Machine-learning estimates, not calculations

formula & symmetry & case & theory & migration barrier [eV] \\
\hline
rock-salt magnesium oxide & Fm3̄m & vacancy-assisted diffusion of substitutional tellurium on oxygen sites, q = 0 & ML-predicted r2SCAN & 4.88 \\
zinc-blende ZnS & F4̄3m & diffusion of interstitial aluminum, q = +3 & ML-predicted r2SCAN & 1.32 \\